Estimated by a model fitted to DFT

alpha-Al2O3 (R-3c), complex of a barium atom occupying an aluminum site and substitutional carbon on the oxygen sublattice by surrogate HSE06 -> binding energy (positive if they attract) (Ba_Al(-1) + C_O(-1) → Ba_Al–C_O(-2)) -0.48 eV
tetragonal SrTiO3, As_Sr-C_i complex by ML-estimated HSE06 -> binding energy when E_F lies at the conduction band's bottom 1.87 eV
orthorhombic Si2N2O, first-neighbour pair formed by Sc at a site normally held by Si and an extra Fe atom between lattice sites by surrogate HSE06 -> binding energy with the Fermi level at the conduction band's bottom -0.2 eV
In0.5Ga0.5As, with In and Ga in alternate (001) planes (the real alloy is mostly random), substitutional beryllium on the indium sublattice next to a tellurium atom occupying an arsenic site by ML-HSE06 -> binding energy (positive if they attract) (Fermi level at mid-gap) 0.45 eV
3C-SiC, Sn on Si's site next to interstitial Fe by ML-HSE06 -> binding energy (positive if they attract) (Sn_Si(0) + Fe_i(+1) → Sn_Si–Fe_i(+1)) 0.02 eV
rutile TiO2 (P42/mnm), nearest-neighbour configuration of Ta on the Ti sublattice and Te at a site normally held by O by surrogate HSE06 -> neutral-state association energy 0.06 eV
crystalline InGaZnO4, with Ga and Zn ordered in rows, Hf on Zn's site next to Si on Ga's site by surrogate HSE06 -> binding energy (positive if they attract) (Fermi level at mid-gap) -0.4 eV
2H-WSe2 (P63/mmc), Re on W's site next to Re on W's site by ML-predicted HSE06 -> complex binding energy, Re_W(+1) + Re_W(+1) → Re_W–Re_W(+2) -0.48 eV
β-Ga2O3, As_O-Cu_i complex by ML-predicted HSE06 -> pair binding energy for a Fermi level at the host's own trapped hole's level -2.05 eV
bixbyite In2O3 (Ia-3), B replacing an In atom next to a C atom at an interstitial site by ML-HSE06 -> binding energy (positive if they attract) (B_In(0) + C_i(+2) → B_In–C_i(+2)) 2.38 eV
c-Si, P-on-Si substitution and an extra Mn atom between lattice sites on neighbouring sites by ML-HSE06 -> charge-neutral pair binding energy 0.38 eV
diamond (C), 1NN complex of the Ga_C substitutional defect with the O_i defect by ML-predicted HSE06 -> binding energy of the -3 complex -0.7 eV